Machine-learning estimates for known or invented materials (not first-principles results)

Calculations on La2Ga2PdAu3 [P4/mmm] with ML-r2SCAN meta-GGA yield a T_vis of a 10 nm film of 36.7 %. With ML-r2SCAN meta-GGA, we obtain for Mg7In2Al2 [I-4m2] a T_vis of a 10 nm film of 15.0 %. With ML-r2SCAN meta-GGA, we obtain for TaGaAl [Pnma] a T_vis of a 10 nm film of 22.6 %. Calculations on Y5Ir4Cu [P4/mmm] with ML-r2SCAN meta-GGA yield a T_vis of a 10 nm film of 44.5 %. With ML-r2SCAN meta-GGA, we obtain for barium niobium germanide (BaNb2Ge) [Pmmn] a T_vis of a 10 nm film of 27.0 %. Calculations on mercury scandium tin selenide (HgScSnSe4) [Imma] with ML-r2SCAN+rVV10 yield a T_vis of a 10 nm film of 54.0 %. With ML-r2SCAN meta-GGA, we obtain for Mg5Ga2In3Sn intermetallic [P63/mmc] a T_vis of a 10 nm film of 14.2 %. Calculations on Pd9Pb6Se2O4 [Pmm2] with ML-r2SCAN meta-GGA yield a T_vis of a 10 nm film of 31.2 %. Calculations on CoMg2Au [P4/mmm] with ML-r2SCAN meta-GGA yield a T_vis of a 10 nm film of 21.8 %. Calculations on YPt2In [Amm2] with ML-r2SCAN meta-GGA yield a T_vis of a 10 nm film of 25.5 %. With ML-r2SCAN meta-GGA, we obtain for yttrium vanadium copper silicide (YVCuSi2) [I-4m2] a T_vis of a 10 nm film of 24.8 %. With ML-r2SCAN meta-GGA, we obtain for barium calcium vanadium nitride (Ba4CaV3N6) [P4mm] a T_vis of a 10 nm film of 67.8 %. With ML-r2SCAN meta-GGA, we obtain for strontium copper cobalt phosphide (Sr2Cu6CoP) [R-3m] a T_vis of a 10 nm film of 30.7 %. Calculations on Ba3SrTa4V12Pd8 [P42/mnm] with ML-r2SCAN meta-GGA yield a T_vis of a 10 nm film of 21.8 %. With ML-r2SCAN+rVV10, we obtain for Y8Sn3CTe4 [R-3m] a T_vis of a 10 nm film of 39.7 %. With ML-r2SCAN meta-GGA, we obtain for strontium iron silicide (Sr4Fe5Si2) [P2/m] a T_vis of a 10 nm film of 32.3 %. Calculations on MnPd2Ag intermetallic [P4/mmm] with ML-r2SCAN meta-GGA yield a T_vis of a 10 nm film of 19.9 %. With ML-r2SCAN meta-GGA, we obtain for Sc4Cu3In intermetallic [R-3m] a T_vis of a 10 nm film of 38.4 %. With ML-r2SCAN meta-GGA, we obtain for SrCaSn2Ge2Os6 [P-6m2] a T_vis of a 10 nm film of 32.4 %. Calculations on Zr6Ti2In15Ge5 [Pna21] with ML-r2SCAN meta-GGA yield a T_vis of a 10 nm film of 15.9 %. With ML-r2SCAN meta-GGA, we obtain for strontium hafnium phosphide (SrHfP2) [R-3m] a T_vis of a 10 nm film of 39.6 %. Calculations on TbSc8Fe10Si4Ir4 [Fddd] with ML-r2SCAN meta-GGA yield a T_vis of a 10 nm film of 23.2 %. With ML-r2SCAN meta-GGA, we obtain for yttrium rhodium sulfide (YRhS) [P4/nmm] a T_vis of a 10 nm film of 34.9 %. Calculations on CaLaCu2Ga2 intermetallic [P-3m1] with ML-r2SCAN meta-GGA yield a T_vis of a 10 nm film of 41.5 %.